# A fitted model's guesses for known or invented materials

1. amorphous germanium zinc silicon titanium oxide (Ge₀.₅₇Zn₀.₂₃Si₀.₁₄Ti₀.₀₆O₁.₇₇): ML-r²SCAN+rVV10 (remark: a learned potential made the glass) mass density (ρ) 3.99 g/cm3